ML-r²SCAN+rVV10 predicts that R-3m Th3N4(0001)/F-43m InAs(111)A (remark: this method failed a lab check) has a W_sep of 1.01 J m-2. ML-r2SCAN meta-GGA gives tetragonal Mg2RuO4 [P4122] an optical dielectric constant of 5.62. ML-r²SCAN+rVV10 gives Si27Ge6.3O66.7 glass (remark: a learned potential made the glass) a Young modulus of 63 GPa. ML-HSE06 hybrid DFT gives monoclinic MnBrCl2 [C2/m] a predicted E_gap of 1.50 eV.